At the ML-r2SCAN meta-GGA level, amorphous HfO2 covered by crystalline Ti3Ta (remark: a learned potential made the glass; this method failed a lab check) shows a gate electrode EWF of 3.66 eV.
At the ML model of a learned potential level, amorphous Si0.74Sc0.26O1.014N0.571 shows a density of 2.89 g/cm³.
According to ML-r2SCAN+rVV10, Ni2MoBi6 in R-3m has a modulus of rigidity of 24.4 GPa.
At the ML-r2SCAN meta-GGA level, a neutral La vacancy defect in LaNiCu2 in Cmcm (La-rich) shows a formation enthalpy of 3.24 eV.
According to ML-r2SCAN+rVV10, the PtTeSe bilayer (remark: this method failed a lab check) has a work of separation W_sep of 0.387 J/m^2.
At the ML-r2SCAN meta-GGA level, LaCeCoSe2S2 in C2 shows a mh* of 8.4 m_e.
According to ML-r2SCAN+rVV10 with HSE06 band edges, the cubic ZnS(110)/PdS(110) heterointerface has a valence-band offset (ZnS minus PdS) of -0.25 eV.
At the ML model of a dielectric-dependent hybrid + SOC level, the junction between La0.5Y0.5Al0.25Sc0.75O3 and KNbO3 (substrate: KTa0.75Nb0.25O3(001)) (remark: this method failed a lab check) shows a valence-band offset (La0.5Y0.5Al0.25Sc0.75O3 minus KNbO3) of -0.14 eV.
At the ML-r2SCAN meta-GGA level, a neutral Ru vacancy in Pr2Ru2O7 in Fd-3m (Ru-rich) shows a formation enthalpy of 3.78 eV.
At the ML-r2SCAN with hybrid band edges level, the amorphous Ta0.9Al0.1O1.75N0.44/InGaP2 heterojunction (remark: a learned potential made the glass; this method failed a lab check) shows a conduction-band offset (Ta0.9Al0.1O1.75N0.44 minus InGaP2) of 0.90 eV.
According to ML-r2SCAN+D3, amorphous Ga11As10S79 (remark: a learned potential made the glass) has a ΔEf of -0.12 eV per atom.
According to ML-r2SCAN+rVV10, La5SbTe4 in I4/mmm has an estimated bandgap of 0.00 eV.